In place of calculations or measurements, all entries below give a machine-learned model's estimate of what the named method would yield. Some random noise has been added.

For interstitial Ta at the Si(111) face beneath a layer of Mo3Ge (remark: an idealized interface), we find the ML-estimated r2SCAN interfacial dopant segregation energy to be -2.65 eV.
With ML-estimated r2SCAN, the interfacial dopant segregation energy for Li at an interstitial site at the Si(110) face beneath a layer of Pt7Cu (remark: an idealized interface) is -1.1 eV.
As for one Co atom in an interstitial position at the Na/Si(001) interface (remark: an idealized interface), the energy of segregation (dopant at the optimal interface site minus dopant in the semiconductor) with ML-estimated r2SCAN comes out at -1.73 eV.
This section concerns interstitial Fe at the interface between HfGe (FeB type) and Si(110) (remark: an idealized interface), whose bulk-to-interface segregation energy in ML-estimated r2SCAN is -2.96 eV.
The short answer is that the ML-estimated r2SCAN segregation energy (dopant energy at the best interface site minus that inside the semiconductor) for a single Te atom replacing Si where Ta2AlC (MAX phase) meets Si(001) (remark: an idealized interface) is -1.9 eV.
In ML-estimated r2SCAN, the interfacial segregation energy (energy at the preferred interface site, taking the semiconductor interior as zero) associated with an interface between Al and Si(111) containing a single C interstitial (remark: an idealized interface) is -3.0 eV.
For a system consisting of the CoAl/Si(001) interface with Ag at an interstitial site (remark: an idealized interface), the ML-estimated r2SCAN bulk-to-interface transfer energy (dopant energy at the best interface site minus that in the semiconductor) is -1.7 eV.
ML-estimated r2SCAN | the N interstitial at the junction of amorphous B0.9Hf0.1O1.55 and Si(001) (remark: an idealized interface; a learned potential made the glass) | best-site segregation energy | about -1.4 eV
ML-estimated r2SCAN interface segregation energy for the O_i defect at an interface site in the TiN/Si(111) stack (remark: an idealized interface): -0.53 eV.
